Estimated by a model fitted to DFT

estimated r2SCAN+rVV10 predicts that R-3m gallium germanium telluride (0001) on top of P-62m CaAgAs(0001) has an interfacial work of separation of 0.43 J/m^2.
estimated r2SCAN+rVV10 predicts that P213 CoSi(100) on Fm-3m MgO(100) (remark: this method failed a lab check: work of separation) has an interfacial work of separation of 1.27 J/m^2.
estimated r2SCAN+rVV10 predicts that Pnnm PtGe2(101) on Fm-3m HfN(100) has an interfacial work of separation of 2.42 J/m^2.
estimated r2SCAN+rVV10 predicts that P-31m ditantalum nitride (10-10) on top of Fm-3m yttrium dodecaboride (110) has an interfacial work of separation of 4.5 J/m^2.
estimated r2SCAN+rVV10 gives I41/amd yttrium disilicide (103) on top of Im-3m molybdenum(110) an interfacial work of separation of 3.64 J/m^2.
estimated r2SCAN+rVV10 predicts that P4132 Nb3Al2C(100) on top of P63/mmc titanium monoselenide (10-10) has an interfacial work of separation of 2.45 J/m^2.
estimated r2SCAN+rVV10 predicts that Fm-3m tantalum carbide (100) on top of P6/mmm LaGa2(0001) has an interfacial work of separation of 1.98 J/m^2.
estimated r2SCAN+rVV10 predicts that Fd-3m YNi2(111) on top of P6/mmm magnesium diboride (10-11) has an interfacial work of separation of 3.12 J/m^2.
estimated r2SCAN+rVV10 gives Ccce AuSn4(110) on top of P4/mmm NbRu(110) an interfacial work of separation of 2.71 J/m^2.
estimated r2SCAN+rVV10 predicts that P-3m1 tin disulfide (0001) on top of R-3m AgScO2(11-20) has an interfacial work of separation of 0.46 J/m^2.
estimated r2SCAN+rVV10 predicts that Pm-3m TiRu(111) on top of P42/mnm magnesium hydride (100) (remark: this method failed a lab check: work of separation) has an interfacial work of separation of 2.52 J/m^2.
estimated r2SCAN+rVV10 gives Pnma thorium disulfide (100) on top of P4/nmm SmSF(001) an interfacial work of separation of 0.77 J/m^2.
estimated r2SCAN+rVV10 predicts that I-4 zinc aluminum selenide (100) on top of Fm-3m rubidium fluoride (100) has an interfacial work of separation of 0.17 J/m^2.
estimated r2SCAN+rVV10 gives Cmcm LaRh(010) on top of I41/amd tin(110) an interfacial work of separation of 2.08 J/m^2.
estimated r2SCAN+rVV10 predicts that R3m nickel(II) sulfide (11-20) on top of I4/m Ti5Se4(110) has an interfacial work of separation of 1.11 J/m^2.
estimated r2SCAN+rVV10 gives Fm-3m hafnium dodecaboride (110) on top of I4/mcm diiron boride (001) an interfacial work of separation of 4.75 J/m^2.
estimated r2SCAN+rVV10 gives Fm-3m terbium arsenide (100) on top of P-4m2 AlGaAs2(100) [zincblende (110)] (remark: this method failed a lab check: work of separation) an interfacial work of separation of 0.76 J/m^2.
estimated r2SCAN+rVV10 gives Pm-3m TmAu(110) on top of R-3m boron(10-11) (remark: this method failed a lab check: work of separation) an interfacial work of separation of 3.22 J/m^2.